Estimated by a model fitted to DFT

crystal & case & method & migration barrier [eV] \\
\hline
3C-SiC & interstitial vanadium diffusion, q = 0 & estimated r2SCAN meta-GGA & 2.38 \\